Estimated by a model fitted to DFT

I41/amd Mo2N(100) on I4/mcm Cr5B3(112) | ML-estimated r2SCAN+rVV10 | work of separation 4.3 J/m²
bcc Ta(110) on an orthorhombic Ag3AsS4(010) substrate | ML-estimated r2SCAN+rVV10 (remark: this method failed a lab check: work of separation) | work of separation 3.51 J/m²
CoSi2(110) (fluorite type)/Pd(111) interface | ML-estimated r2SCAN+rVV10 (remark: this method has passed no lab check, and failed one on pairs that react) | work of separation 4.24 J/m²
orthorhombic CaTi2O4(001) on a tetragonal TiAlN2(001) [rock salt (100)] substrate | ML-estimated r2SCAN+rVV10 | work of separation 2.22 J/m²
D03 LaMg3(100) on a hexagonal Zr3Al3C5(0001) substrate | ML-estimated r2SCAN+rVV10 | work of separation 1.94 J/m²
orthorhombic Ni3B(010) on a rhombohedral RbPrSe2(0001) substrate | ML-estimated r2SCAN+rVV10 (remark: this method failed a lab check: work of separation) | work of separation 0.59 J/m²
C(001) (diamond structure)/Cu3Au(111) interface | ML-estimated r2SCAN+rVV10 (remark: this method failed its lab check) | work of separation 2.32 J/m²
tetragonal ZrSiS(001) on a half-Heusler LiAlSi(110) substrate | ML-estimated r2SCAN+rVV10 (remark: this method failed a lab check: work of separation) | work of separation 0.49 J/m²
tetragonal SnO2(110) on an orthorhombic Na2PtO2(010) substrate | ML-estimated r2SCAN+rVV10 | work of separation 1.07 J/m²
cubic YP(100) on a trigonal Te(10-10) substrate | ML-estimated r2SCAN+rVV10 (remark: this method failed a lab check: work of separation) | work of separation 0.57 J/m²
P63/mmc Co(10-10) on P4/mmm CoPt(001) | ML-estimated r2SCAN+rVV10 | work of separation 4.41 J/m²
hexagonal NbAu2(10-10) on a rhombohedral Sb2Te2Se(0001) substrate | ML-estimated r2SCAN+rVV10 (remark: this method failed a lab check: work of separation) | work of separation 1.99 J/m²
hexagonal Sc5Si3(0001) on an anti-ThCr2Si2-type Gd2BiO2(101) substrate | ML-estimated r2SCAN+rVV10 | work of separation 2.27 J/m²
Au(001) on ZrC(110) (rock salt structure) | ML-estimated r2SCAN+rVV10 (remark: this method has passed no lab check, and failed one on pairs that react) | work of separation 3.03 J/m²
SiC(100) (F-43m) on a rhombohedral CuAlO2(11-20) substrate | ML-estimated r2SCAN+rVV10 | work of separation 3.07 J/m²
tetragonal Ti2N(110) on a bcc Ta(110) substrate | ML-estimated r2SCAN+rVV10 | work of separation 3.95 J/m²
cubic ZrIr3(100) on a δ-NbN(100) substrate | ML-estimated r2SCAN+rVV10 | work of separation 3.97 J/m²
CaWO4(001) (scheelite type)/Fe(110) interface | ML-estimated r2SCAN+rVV10 (remark: this method failed a lab check: a work of adhesion's change between two substrates) | work of separation 1.39 J/m²
orthorhombic VB(001) on a trigonal TiSe2(0001) substrate | ML-estimated r2SCAN+rVV10 | work of separation 1.37 J/m²
zircon-type HfSiO4(110) on a tetragonal PbClF(001) substrate | ML-estimated r2SCAN+rVV10 | work of separation 0.31 J/m²
Fm-3m Pt(111) on P-62m CaAgP(10-10) | ML-estimated r2SCAN+rVV10 (remark: this method failed a lab check: work of separation) | work of separation 2.97 J/m²
I4/m Nb4N5(001) on F-43m BAs(100) | ML-estimated r2SCAN+rVV10 (remark: this method failed a lab check: work of separation) | work of separation 2.4 J/m²
orthorhombic ScGe2(010) on a tetragonal CrO2(100) substrate | ML-estimated r2SCAN+rVV10 | work of separation 2.78 J/m²
hexagonal NbN(10-10) on a stannite Cu2CdSnTe4(001) substrate | ML-estimated r2SCAN+rVV10 (remark: this method failed a lab check: work of separation) | work of separation 0.63 J/m²